Estimated by a model fitted to DFT

compound; system; method; binding energy (positive if they attract) (between neutral defects) [eV]
cubic BAs; extra N atom between lattice sites in the first coordination shell of a single H interstitial; ML-estimated HSE06; 2.38